Surrogate-model predictions

the tetragonal MoSi2(110)/orthorhombic Cu2SnTe3(101) interface was studied in ML-predicted r²SCAN+rVV10, where its work of separation equals 1.64 J/m².

Pm-3m Cu3Au(110) on P-4m2 Si3Ge(112) [diamond structure (110)] was studied in ML-predicted r²SCAN+rVV10 (remark: this method failed a lab check: work of separation), where its work of separation equals 2.6 J/m².

P21/c Pt5Se4(001) on P4/mcc TaTe4(100) was studied in ML-predicted r²SCAN+rVV10, where its work of separation equals 0.7 J/m².

Within ML-predicted r²SCAN+rVV10, the cubic GaAs(111)B/cubic Na2S(111) interface is found to have a work of separation of 0.82 J/m².

Within ML-predicted r²SCAN+rVV10, the tetragonal Sn(110)/face-centered cubic Ac(111) interface is found to have a work of separation of 2.05 J/m².

Within ML-predicted r²SCAN+rVV10, Nb(110) deposited on MnP-structured NiGe(111) (remark: this method has passed no lab check, and failed one on pairs that react) is found to have a work of separation of 3.75 J/m².

Within ML-predicted r²SCAN+rVV10, the tetragonal CuAl2(110)/cubic Ir(111) interface is found to have a work of separation of 5.01 J/m².